Machine-learning estimates, not calculations

Within ML-estimated HSE, a complex of a Ti substitutional on Si and a vanadium substitutional on Si in 4H-SiC (remark: shallow levels aren't counted) is found to have an ε(0/1-) − Ev of 1.99 eV.
N on O's site next to interstitial Ni in monoclinic HfO2 was studied in surrogate HSE06 (remark: shallow levels aren't counted), where its ε(+2/+1) above the valence band maximum equals 1.48 eV.